Ti0.9La0.1O1.95/GaN by ML-r2SCAN with hybrid band edges (remark: a learned potential made the glass; this method failed a lab check) → electron barrier 0.70 eV
Al0.8B0.2O1.5/4H-SiC by ML-r2SCAN with hybrid band edges (remark: a learned potential made the glass; this method failed a lab check) → electron barrier 1.31 eV
Al0.8Lu0.2O1.5/GaAs by ML-r2SCAN with hybrid band edges (remark: a learned potential made the glass; this method failed a lab check) → electron barrier 2.20 eV
Y0.7La0.3O1.09N0.27/GaN by ML-r2SCAN with hybrid band edges (remark: a learned potential made the glass; this method failed a lab check) → electron barrier 0.99 eV
Ti0.9Y0.1O1.95/1L MoTe2 by ML-r2SCAN with hybrid band edges (remark: a learned potential made the glass; this method failed a lab check) → electron barrier 0.04 eV
Ti0.8Mg0.2O1.8/GaP by ML-r2SCAN with hybrid band edges (remark: a learned potential made the glass; this method failed a lab check) → electron barrier 0.24 eV
Lu0.8Ti0.2O1.6/GaN by ML-r2SCAN with hybrid band edges (remark: a learned potential made the glass; this method failed a lab check) → electron barrier 1.39 eV
Si0.7La0.3O1.13N0.48/GaN by ML-r2SCAN with hybrid band edges (remark: a learned potential made the glass; this method failed a lab check) → electron barrier 2.59 eV
Ho0.6Zr0.4O1.7/1L MoSe2 by ML-r2SCAN with hybrid band edges (remark: a learned potential made the glass; this method failed a lab check; 4f levels left out) → electron barrier 2.62 eV
Ti0.8La0.2O1.38N0.35/GaN by ML-r2SCAN with hybrid band edges (remark: a learned potential made the glass; this method failed a lab check) → electron barrier 0.47 eV
Sc0.9Al0.1O1.5/AlGaAs2 by ML-r2SCAN with hybrid band edges (remark: a learned potential made the glass; this method failed a lab check) → electron barrier 1.35 eV
Al0.6B0.4O1.5/1L MoS2 by ML-r2SCAN with hybrid band edges (remark: a learned potential made the glass; this method failed a lab check) → electron barrier 2.68 eV
Sc2Sr2Se5/InAlAs2 by ML-r2SCAN with hybrid band edges (remark: a learned potential made the glass; this method failed a lab check) → electron barrier 1.26 eV
amorphous La0.8Sc0.2O1.29N0.14 on GaN by ML-r2SCAN with hybrid band edges (remark: a learned potential made the glass; this method failed a lab check) → electron barrier 1.34 eV
amorphous Nd0.7Ti0.3O1.65 on GaAs by ML-r2SCAN with hybrid band edges (remark: a learned potential made the glass; this method failed a lab check; 4f levels left out) → electron barrier 1.81 eV
HfO1.71N0.19/1L WS2 by ML-r2SCAN with hybrid band edges (remark: a learned potential made the glass; this method failed a lab check) → electron barrier 1.82 eV
amorphous B0.8Ta0.2O1.7 on GaP by ML-r2SCAN with hybrid band edges (remark: a learned potential made the glass; this method failed a lab check) → electron barrier 1.75 eV
amorphous Ho2O3 on GaN by ML-r2SCAN with hybrid band edges (remark: a learned potential made the glass; this method failed a lab check; 4f levels left out) → electron barrier 1.23 eV
Sc0.6B0.4O1.5/Ge by ML-r2SCAN with hybrid band edges (remark: a learned potential made the glass; this method failed a lab check) → electron barrier 3.23 eV
Nb0.5Si0.5O1.37N0.59/4H-SiC by ML-r2SCAN with hybrid band edges (remark: a learned potential made the glass; this method failed a lab check) → electron barrier 0.06 eV
amorphous Be0.5Si0.5O1.09N0.27 on Si by ML-r2SCAN with hybrid band edges (remark: a learned potential made the glass; this method failed a lab check) → electron barrier 2.44 eV
Ti0.9Zn0.1O1.9/1L WSe2 by ML-r2SCAN with hybrid band edges (remark: a learned potential made the glass; this method failed a lab check) → electron barrier -0.25 eV
Si0.5Sm0.5O1.27N0.32/1L WSe2 by ML-r2SCAN with hybrid band edges (remark: a learned potential made the glass; this method failed a lab check; 4f levels left out) → electron barrier 2.19 eV
Ga0.7Ba0.3O1.35/InP by ML-r2SCAN with hybrid band edges (remark: a learned potential made the glass; this method failed a lab check) → electron barrier 1.36 eV
Y0.7Ge0.3O1.65/SiGe3 by ML-r2SCAN with hybrid band edges (remark: a learned potential made the glass; this method failed a lab check) → electron barrier 2.00 eV
Ta0.6Si0.4O2.3/InP by ML-r2SCAN with hybrid band edges (remark: a learned potential made the glass; this method failed a lab check) → electron barrier 2.20 eV
amorphous Tm2O3 on InGaP2 by ML-r2SCAN with hybrid band edges (remark: a learned potential made the glass; this method failed a lab check; 4f levels left out) → electron barrier 1.68 eV
amorphous La0.6Be0.4O1.3 on GaN by ML-r2SCAN with hybrid band edges (remark: a learned potential made the glass; this method failed a lab check) → electron barrier 1.86 eV
amorphous B0.6Ti0.4O1.7 on GaN by ML-r2SCAN with hybrid band edges (remark: a learned potential made the glass; this method failed a lab check) → electron barrier 1.57 eV
La0.7Si0.3O1.65/1L MoTe2 by ML-r2SCAN with hybrid band edges (remark: a learned potential made the glass; this method failed a lab check) → electron barrier 3.07 eV
La0.7Y0.3O1.5/Si by ML-r2SCAN with hybrid band edges (remark: a learned potential made the glass; this method failed a lab check) → electron barrier 1.75 eV
Sm2Si2O7/4H-SiC by ML-r2SCAN with hybrid band edges (remark: a learned potential made the glass; this method failed a lab check; 4f levels left out) → electron barrier 1.56 eV